Read every value below as a machine-learned estimate of what the stated method would give, not as a calculation or measurement. Some random noise has been added.

The value we adopt for the ML-estimated r2SCAN work of separation after relaxation of Na(110) bonded to B-ended ZrB2(0001) (aluminium diboride structure) with an amount of B equivalent to 0.50 ML in between (remark: not checked against measurements) is 1.5 J/m².
The ML-estimated r2SCAN data give the work of separation (relaxed separated slabs minus the joined interface, per unit area, with the impurity on its preferred side) for the Mo(110)/rock salt-type CaO(110) interface with H at 6.2 atoms per nm² (remark: not checked against measurements) as 1.0 J/m2.
For reference, the ML-estimated r2SCAN+rVV10 film-substrate work of separation (including relaxation, with the impurity remaining on the surface where it is more stable) for the Ti(0001)/WC-ended ζ-Fe2N-type W2C(110) interface with S at 8.8 atoms per nm² (remark: this method has passed no lab check, and failed one on pairs that react) is about 3.1 J/m².
Applied to CrB-type VB(111) coated with Sc(0001), with 5.7 atoms/nm² of S at the boundary (remark: this method has passed no lab check, and failed one on pairs that react), ML-estimated r2SCAN+rVV10 gives the impurity-modified work of separation as 2.80 J/m2.
For reference, the ML-estimated r2SCAN+rVV10 separation energy per unit area (after relaxation, impurity kept on the side that minimizes the energy) for an overlayer of In(101) on scheelite-type BaWO4(001) with S at a dose of 3.7e14 cm^-2 at the buried interface (remark: this method failed a lab check: a work of adhesion's change between two substrates) is 0.6 J/m2.
The short answer is that the ML-estimated r2SCAN+rVV10 separation energy per unit area (after relaxation, impurity kept on the side that minimizes the energy) for Ru(0001) in contact with BaO-ended cubic perovskite-type BaZrO3(001) across an interface containing 2.8 atoms/nm² of C (remark: this method failed a lab check: a work of adhesion's change between two substrates) is 0.98 J/m².
The entry for the In(101)/TiO2-ended cubic perovskite-type SrTiO3(001) interface after the addition of N at an areal density of 6.6 nm^-2 (remark: not checked against measurements) records the ML-estimated r2SCAN relaxed work of separation (cost per unit area of detaching the film, with the impurity on the more favourable face) as about 0.7 J/m2.
For the relaxed separation work (lower of the values for leaving the impurity on the film or on the substrate) for Cu(111)/calcium hexaboride-type YB6(111) with O at a coverage of 0.38 ML between film and substrate (remark: this method has passed no lab check, and failed one on pairs that react), the ML-estimated r2SCAN+rVV10 value is 0.8 J/m².
The work of separation for Tl(0001) on scheelite-type BaWO4(001) with 6.3 P atoms per square nanometre trapped beneath the film (remark: this method failed a lab check: a work of adhesion's change between two substrates), according to ML-estimated r2SCAN+rVV10, is 0.3 J/m2.
In ML-estimated r2SCAN+rVV10, the relaxed separation work associated with CuAu(101) on ZrO2(001) (tetragonal zirconia structure) with B impurities at 1.2e15 cm⁻² trapped beneath the film (remark: this method failed a lab check: a work of adhesion's change between two substrates) is 1.66 J/m².
For reference, the ML-estimated r2SCAN relaxed work of separation for the Al3Sc(111)/CaF2(111) (fluorite structure) junction incorporating B at a coverage of 0.67 ML (remark: not checked against measurements) is 0.4 J/m2.
Question: For W(110) deposited over N at a dose of 3.2e14 cm^-2 on ZrC(110) (rock salt structure) (remark: not checked against measurements), what is the work of separation after relaxation in ML-estimated r2SCAN? Answer: 4.13 J/m2.
What does ML-estimated r2SCAN+rVV10 give for the work of separation of Ni(001) on SrO-ended SrTiO3(001) (cubic perovskite structure) with 11.9 atoms/nm² of Mg trapped beneath the film (remark: this method failed a lab check: a work of adhesion's change between two substrates)? 0.86 J/m2.
With ML-estimated r2SCAN, the relaxed work of separation (impurity left on the energetically preferred surface) for Au(001) in contact with Nb2C(01-12) (anti-CdI2 structure) across an interface containing 11.3 Al atoms per square nanometre (remark: not checked against measurements) is 3.09 J/m2.
Note that the ML-estimated r2SCAN work of separation after relaxation for a layer of K(110) on a substrate of TiC(110) (rock salt structure) with N at 1.00 monolayer coverage sandwiched between them (remark: not checked against measurements) is 1.2 J/m2.
Question: For Ni(001) on polar orthorhombic hafnia-type ZrO2(100) with N at a coverage of 2/3 ML trapped beneath the film (remark: not checked against measurements), what is the impurity-modified work of separation in ML-estimated r2SCAN? Answer: 0.0 J/m².
For the work of separation of the Ag(001)/corundum-type In2O3(0001) interface with 13.4 atoms/nm² of P (remark: not checked against measurements), ML-estimated r2SCAN yields 0.46 J/m2.
In the ML-estimated r2SCAN+rVV10 description of the Sn(100)/fluorite-type CoSi2(110) boundary decorated with C at a coverage of 1/4 ML (remark: this method has passed no lab check, and failed one on pairs that react), the work of separation after relaxation is 1.94 J/m2.
